Estimates from a network trained on simulations for materials that may not exist

formula & space group & theory & bare conduction-electron plasma energy E_p [eV] \\
\hline
Ti2IrAg & Fm-3m & ML-DFT-r2SCAN & 3.61 \\
Sr2Ge3 & Cmcm & ML-DFT-r2SCAN & 3.49 \\
Ga3Fe5Co9Si3Sn8 & P31m & ML-DFT-r2SCAN & 3.03 \\
Ba2NiAuZn6 & Fm-3m & ML-DFT-r2SCAN & 3.26 \\
ZrSnAu2 & R-3m & ML-DFT-r2SCAN & 5.29 \\
Al2Ni9Fe & P-3m1 & ML-DFT-r2SCAN & 4.18 \\
LaAg3Al & Pbca & ML-DFT-r2SCAN & 3.28 \\
Ca4CuNi3 & Pmm2 & ML-DFT-r2SCAN & 3.11 \\